ML estimates:

ML-r2SCAN+U run on CuFeO3 [Pmma] finished: magnetisation μ_0M = 0.001 T
ML-r2SCAN+rVV10 run on C6H7NO3Mo [Pca21] finished: valence-band separation E_v1 − E_v2 = 0.000 eV